Read every value below as a machine-learned estimate of what the stated method would give, not as a calculation or measurement. Some random noise has been added.

For Ga on the Si sublattice at the junction of Na and Si(110) (remark: an idealized interface), surrogate r2SCAN gives the bulk-to-interface segregation energy as about -0.7 eV.
For one F atom in an interstitial position at the plane of contact between LaZn4 and Si(001) (remark: an idealized interface), surrogate r2SCAN gives the interface segregation energy (referenced to the dopant inside the semiconductor, negative if the best interface site attracts it) as about -2.61 eV.
Checked the surrogate r2SCAN interfacial segregation energy for the amorphous Al0.6Hf0.4O1.7/SiGe(001) heterointerface hosting the Te_Si substitutional defect (remark: an idealized interface; a learned potential made the glass) and got -0.92 eV.
In this work, the work of separation (relaxed, with the impurity staying on whichever surface gives the lower energy) for a film of In(101) on CrB-type VB(111) with B at 3/4 monolayer coverage at the interface (remark: this method has passed no lab check, and failed one on pairs that react) at the surrogate r2SCAN+rVV10 level is about 1.9 J/m².
The segregation energy (dopant energy at the best interface site minus that inside the semiconductor) for a substitutional As atom at the interface that Si(001) forms with Er5Si3 (remark: an idealized interface), according to surrogate r2SCAN, is -1.5 eV.
The short answer is that the surrogate r2SCAN interfacial segregation energy for interstitial Li placed at the Mo8P5-on-Si(111) interface (remark: an idealized interface) is about -1.2 eV.
Density functional theory with surrogate HSE06 puts the pairwise binding energy for a complex of the H_i defect and one Mo atom in an interstitial position at nearest-neighbour separation in InP (remark: all defects neutral) at 2.04 eV.
The surrogate HSE06 prediction for the defect-pair binding energy (all species neutral, positive for attraction) of Be occupying one Ge site directly beside Al substituting for Si in SiGe, ordered as zinc blende (the real alloy is random) is 0.38 eV.
The surrogate r2SCAN relaxed work of separation (cost per unit area of detaching the film, with the impurity on the more favourable face) for the Ru(0001)/HfO2(001) (tetragonal zirconia structure) interface with an amount of F equivalent to 2/3 ML (remark: not checked against measurements) is about 0.81 J/m2.
Property: binding energy (neutral pair relative to its separate neutral parts, positive if bound); system: silicon with a single Al interstitial sitting right next to Cu at a site normally held by Si; surrogate HSE06 value: about 3.3 eV.
The surrogate r2SCAN functional places the segregation energy (negative when the best interface site is more stable than a site inside the semiconductor) for the ZrSi/Ge(001) heterointerface hosting an extra O atom between lattice sites (remark: an idealized interface) at -1.82 eV.
Result for the IrGe/Ge(110) heterointerface hosting W at an interstitial site (remark: an idealized interface), surrogate r2SCAN level, segregation energy (energy change on moving the dopant from inside the semiconductor to its most stable interface site): -2.8 eV.
Property: binding energy of the added interstitial; system: a vacancy decorated with two Be on adjacent substitutional sites in Si with a single O interstitial attached (remark: all defects neutral); surrogate HSE06 value: 2.8 eV.
For the nearest-neighbour configuration of the Br_O substitutional defect and Co occupying one Sc site in Sc2O3, the pair stabilization energy (energy saved by combining two neutral defects into a neutral complex) at the surrogate HSE06 level of theory is about 0.9 eV.
Surrogate r2SCAN predicts the best-site segregation energy (interface minus semiconductor interior) for NbIr on Si(110) with the Zr interstitial at the interface (remark: an idealized interface) to be -3.1 eV.
Turning to the interface between Na(110) and B-ended MoB2(0001) (rhombohedral MoB2 structure) containing a sheet density of 2.8e14 F atoms per cm² (remark: this method has passed no lab check, and failed one on pairs that react), the surrogate r2SCAN+rVV10 work of separation after relaxation amounts to 2.2 J/m².
